Sr2PbS3 [P-3m1] by ML-r2SCAN+rVV10 → magnetic moment per atom 0.000 μ_B/atom